Surrogate-model predictions

{"compound": "monoclinic ZrO2", "system": "nearest-neighbor pair of silicon in place of one zirconium atom and substitutional aluminum on the zirconium sublattice", "method": "ML-estimated HSE06", "binding energy for all-neutral constituents [eV]": 0.79}
{"compound": "θ-Al2O3", "system": "In on Al's site next to Te on O's site", "method": "surrogate HSE06", "binding energy (positive if they attract) (In_Al(0) + Te_O(+1) → In_Al–Te_O(+1)) [eV]": 0.31}
{"compound": "monoclinic HfO2", "space_group": "P21/c", "system": "nearest-neighbor pair of N substituting for O and Lu on the Hf site", "method": "ML-HSE06", "fixed-charge binding energy (q = +3) [eV]": 1.2}
{"compound": "beta-Ga2O3", "space_group": "C2/m", "system": "Si_Ga-Si_O complex", "method": "ML-estimated HSE06", "binding energy of the pair in charge state +5 [eV]": -0.8}
{"compound": "diamond-cubic Ge", "space_group": "Fd-3m", "system": "Ge_i defect as a nearest neighbour of Al occupying one Ge site", "method": "ML-predicted HSE06", "binding energy (positive if they attract) (Al_Ge(-1) + Ge_i(+2) → Al_Ge–Ge_i(+1)) [eV]": 1.28}
{"compound": "3C-SiC", "system": "complex of B substituting for C and interstitial N at nearest-neighbour separation", "method": "ML-HSE06", "charge-conserving binding energy for B_C(+1) + N_i(+2) → B_C–N_i(+3) [eV]": 3.22}
{"compound": "zinc-blende GaP", "system": "extra F atom between lattice sites and the Na-on-Ga substitution side by side", "method": "surrogate HSE06", "binding energy of the neutral pair [eV]": 1.61}
{"compound": "InGaZnO4", "space_group": "P2/m", "system": "Na in place of one In atom paired with a Na atom at an interstitial site, an ordered alloy", "method": "ML-estimated HSE06", "binding energy for all-neutral constituents [eV]": 3.2}
{"compound": "silicon (Si)", "system": "vanadium interstitial paired with a nickel interstitial", "method": "ML-predicted hybrid DFT (HSE06)", "binding energy E_b (energy cost of separating the pair) for Ni_i× + vanadium_i•• -> (Ni_i-vanadium_i)•• [eV]": 0.19}
{"compound": "wurtzite GaN", "space_group": "P63mc", "system": "Hf on Ga's site next to Sn on Ga's site", "method": "ML-HSE06", "binding energy for Hf_Ga(+1) + Sn_Ga(+1) → Hf_Ga–Sn_Ga(+2) [eV]": -0.45}
{"compound": "bixbyite In2O3", "system": "1NN complex of the C interstitial with substitutional Cl on the O site", "method": "ML-predicted HSE06", "energy released by the reaction Cl_O(+1) + C_i(0) → Cl_O–C_i(+1) [eV]": -0.04}
{"compound": "2H-MoS2", "system": "nearest-neighbor pair of substitutional Sr on the Mo sublattice and Ca at a Mo site", "method": "surrogate HSE06", "binding energy (positive if they attract) (Fermi level at the valence band's top) [eV]": 1.74}
{"compound": "wurtzite AlN", "space_group": "P63mc", "system": "complex of an In_Al substitution and the Al vacancy", "method": "ML-HSE06", "energy released by the reaction In_Al(0) + v_Al(-2) → In_Al–v_Al(-2) [eV]": 0.16}
{"compound": "bixbyite Y2O3", "system": "Si_Y substitution paired with a Zn atom occupying an Y site", "method": "ML-estimated HSE06", "complex binding energy for total charge 0 [eV]": 0.82}
{"compound": "rutile SnO2", "system": "nearest-neighbor pair of silicon in place of one tin atom and a gallium atom occupying a tin site", "method": "ML-estimated HSE06", "binding energy of the -1 complex [eV]": 0.12}
{"compound": "BN", "space_group": "F-43m", "system": "F_N substitutional defect paired with an extra O atom between lattice sites at nearest-neighbour distance", "method": "surrogate HSE06", "pair binding energy at total charge +1 [eV]": 2.87}
{"compound": "zinc-blende ZnSe", "system": "H interstitial beside Cu at a Zn site", "method": "ML-predicted HSE06", "binding energy with pair and constituents neutral [eV]": 2.68}
{"compound": "diamond", "system": "Ag on C's site next to B on C's site", "method": "ML-estimated HSE06", "energy lowering upon pairing, Ag_C(-2) + B_C(-1) → Ag_C–B_C(-3) [eV]": -1.68}
{"compound": "zinc-blende GaAs", "space_group": "F-43m", "system": "nearest-neighbour configuration of interstitial F and Mo occupying one Ga site", "method": "surrogate HSE06", "binding energy (Fermi level at the conduction band's bottom) [eV]": 0.13}
{"compound": "anatase TiO2", "system": "vacancy left by a missing Ti atom with the In_Ti substitutional defect as its nearest neighbour", "method": "ML-estimated HSE06", "pair binding energy at total charge -1 [eV]": 0.27}
{"compound": "Hf0.5Zr0.5O2 in hafnia's polar orthorhombic form, with Hf and Zr in alternate (001) planes", "system": "first-neighbour pair formed by Ba substituting for Zr and an extra Mn atom between lattice sites", "method": "ML-predicted HSE06", "binding energy in the neutral charge state [eV]": 4.47}
{"compound": "α-quartz SiO2", "system": "nearest-neighbour pair of one N atom in place of a host O atom and one Be atom in an interstitial position", "method": "ML-estimated HSE06", "binding energy for E_F pinned at mid-gap [eV]": 4.05}
{"compound": "α-quartz GeO₂", "system": "vanadium interstitial defect paired with an yttrium atom occupying a germanium lattice site", "method": "ML-estimated HSE06 hybrid DFT", "binding energy of the complex (positive = bound) for neutral defects [eV]": 4.34}
{"compound": "2H-WSe2", "system": "nitrogen atom occupying a selenium site paired with silicon replacing a selenium atom", "method": "ML-predicted HSE06", "binding energy (positive if they attract) (N_Se(0) + Si_Se(0) + h⁺ → N_Se–Si_Se(+1)) [eV]": 0.61}
{"compound": "ZrSiO4", "space_group": "I41/amd", "system": "nearest-neighbor pair of a H_i interstitial and a Mg_Zr substitution", "method": "estimated HSE06", "binding energy (positive if they attract) (Fermi level at the valence band's top) [eV]": 0.25}
{"compound": "orthorhombic Si2N2O", "system": "single Zn atom replacing Si as a nearest neighbour of Ba occupying one Si site", "method": "ML-HSE06", "reaction energy gain for Ba_Si(0) + Zn_Si(0) → Ba_Si–Zn_Si(0) [eV]": 1.71}
{"compound": "alpha-SnO", "system": "titanium at a tin site beside carbon at an oxygen site", "method": "surrogate HSE06", "energy gain upon C_O(0) + Ti_Sn(0) → C_O–Ti_Sn(0) [eV]": 0.07}